Predictions of a model fitted to DFT (not first-principles results)

With ML-DFT-r2SCAN, we obtain for a v_V^× center in V4As2Au3 (space group C2/m) (vanadium chemical potential at its upper limit) a defect formation enthalpy ΔHf of 1.23 eV. With ML-DFT-r2SCAN, we obtain for BaNb2O6 (space group Pmc21) (at 300 K) an isotopically pure lattice thermal conductivity of 2.73 W m-1 K-1. With ML-r2SCAN with HSE06 band edges, we obtain for Mg on Sc's site in YScO3 (space group Pnma) (in the growth that favours it most) (remark: further charges may be stable) a formation energy with the Fermi level at midgap of -0.77 eV. Calculations on SrZnBe2F8 (space group C2/m) with ML-DFT-r2SCAN yield a formation energy per atom of -3.48 eV per atom. Calculations on melt-quenched amorphous Ta25.6Si5.3O58N11.1 with ML-DFT-r2SCAN (remark: a learned potential made the glass) yield a static dielectric constant of 17.0. Calculations on melt-quenched amorphous Sn-Si-In-Ba-O (cation ratio Sn:Si:In:Ba = 57:24:11:8) with ML-r2SCAN+rVV10 (remark: a learned potential made the glass) yield a density (d) of 5.46 g/cm³. Calculations on KScTe2 (space group I41/amd) with ML-r2SCAN+rVV10 yield an isotopically pure average lattice thermal conductivity at 300 K (r2SCAN, BTE) of 2.20 W m-1 K-1. Calculations on TlInAl2Cl8 (space group R-3) with ML-r2SCAN+rVV10 yield an effective mass of a hole (m*h) of 5.2 mₑ.